ML-r²SCAN+rVV10 gives amorphous Ge31As23Ga5S41 (remark: a learned potential made the glass) an energy of formation ΔE_f of -0.16 eV per atom.